ML estimates for materials that may not exist (not simulated directly):

ML-r²SCAN with HSE06's shift run on amorphous Hf-W-Ga-O (cation ratio Hf:W:Ga = 36:36:28) (remark: a learned potential made the glass; this method failed a lab check) finished: estimated Tauc gap = 4.23 eV
ML-r2SCAN run on cubic Ti3MoC4 (space group Pm-3m, #221) finished: estimated band gap = 0.00 eV
ML-r2SCAN run on orthorhombic Rh2Al (space group Ibam, #72), (021)-oriented surface finished: work function = 4.82 eV
ML-HSE06 + spin-orbit coupling run on interface of MgZnO (18.75% Mg) with In0.125Al0.8125Ga0.0625N (substrate: Al0.5Ga0.5N(10−10)) (remark: this method failed a lab check) finished: hole barrier from the first layer into the second = 0.41 eV
ML-HSE06 run on orthorhombic GdYAl2B2O9 (space group Pnma, #62) (remark: without LO-TO splitting) finished: highest zone-center phonon frequency = 1207 cm-1
ML-r2SCAN run on tetragonal Ta6Ti10V15In3Ge2C4 (space group I4/mcm, #140) finished: estimated band gap = 0.00 eV
ML-r2SCAN run on Al9In12CoP2 (space group Im-3m), (100) surface finished: surface energy = 0.56 J/m2
ML-r2SCAN run on amorphous titanium-iron-nitrogen (50 at.% Ti, 28 at.% Fe and 22 at.% N) (remark: a learned potential made the glass) finished: formation energy = -0.65 eV/atom
ML-r2SCAN run on FeCoNi5As5 (space group Amm2) finished: estimated band gap = 0.00 eV
ML-r²SCAN+rVV10 run on amorphous gallium-antimony-tellurium-sulfur (8 at.% Ga, 7 at.% Sb, 27 at.% Te and 58 at.% S) (remark: a learned potential made the glass) finished: Young's modulus = 20.1 GPa
ML-r²SCAN+D3 run on amorphous germanium-tellurium-selenium (36 at.% Ge, 52 at.% Te and 12 at.% Se) (remark: a learned potential made the glass) finished: estimated gap without tail states = 0.98 eV
ML-r²SCAN+rVV10 run on Y(NH3)5(BH4)3 (space group P63) finished: mean electron effective mass = 2.42 m_e
an ML model of a dielectric-dependent hybrid + spin-orbit coupling run on AgTaO3/KTa0.25Nb0.75O3 on PrScO3(001) (remark: this method failed a lab check) finished: electron barrier from the first layer into the second = -0.68 eV
ML-r²SCAN+rVV10 run on amorphous Ti-Al-Hf-Zr-O (cation ratio Ti:Al:Hf:Zr = 38:34:22:6) (remark: a learned potential made the glass) finished: formation energy = -3.40 eV/atom
ML-r2SCAN run on monoclinic Mg2Co6Ge (space group C2/m, #12) finished: plasma frequency = 4.17 eV
ML-r2SCAN run on Fe3Ge on AlN(0001) finished: interface energy = 3.15 J/m²
ML-DD-RSH-CAM with spin-orbit coupling run on monoclinic Tl2HfTe3 (space group P21/m, #11) finished: estimated band gap = 0.45 eV
ML-r2SCAN run on monoclinic CaSn2S3 (space group P21/m, #11) finished: estimated band gap = 1.03 eV
ML-r2SCAN run on a-SiO2/LaPt interface (remark: a learned potential made the glass; this method failed a lab check) finished: effective work function = 3.07 eV
ML-r2SCAN run on tetragonal HfTi2Bi (space group I-4, #82) finished: estimated band gap = 0.00 eV
an ML model of a dielectric-dependent hybrid + spin-orbit coupling run on interface of KTaO3 with LiSbO3 (substrate: AgNbO3(001)) (remark: this method failed a lab check) finished: hole barrier from the first layer into the second = 0.35 eV
ML-r²SCAN+rVV10 run on Ir(111) on TiAl-ended Ti3AlN(111) (antiperovskite structure) (remark: this method failed a lab check) finished: work of separation = 6.21 J/m²
ML-r2SCAN run on RhBi/BP (001) finished: interface energy = 0.75 J/m²
ML-r2SCAN run on Ba3Ac2Sc4SiSe12 (space group Pc) finished: mean lattice thermal conductivity with one isotope of each element at 300 K by the Boltzmann equation in r2SCAN = 0.72 W/(m K)
ML-HSE06 run on Mg4Nb2O9 (space group P-3c1), W on Nb's site (remark: further charges may be stable) finished: transition level above valence band (+1/0) = 4.11 eV
ML-r2SCAN run on a-ZrO2/crystalline NiRu interface, interfacial oxygen 2 nm⁻² (remark: a learned potential made the glass; this method failed a lab check) finished: effective work function = 4.76 eV
ML-r²SCAN+rVV10 run on amorphous germanium-tellurium-selenium (9 at.% Ge, 48 at.% Te and 43 at.% Se) (remark: a learned potential made the glass) finished: Young's modulus = 16.7 GPa
ML-r²SCAN+rVV10 run on amorphous Ti-In-Hf-O (cation ratio Ti:In:Hf = 46:27:27) (remark: a learned potential made the glass) finished: density = 6.38 g/cm³
ML-r2SCAN run on orthorhombic Sr3Al2F12 (space group Pnnm, #58) (remark: without LO-TO splitting) finished: highest zone-center phonon frequency = 697 cm-1
ML-r2SCAN run on Mg3Ir4Al (space group Im-3m) finished: plasma frequency = 7.34 eV
ML-r2SCAN run on monoclinic ordered Cu3AgI3Br0.75Cl0.25 (space group Pm, #6), (10-1)-oriented surface finished: surface energy = 0.09 J/m2
ML-r²SCAN+rVV10 run on Ba3CaTh4O12 (space group I4mm) finished: formation energy = -3.66 eV/atom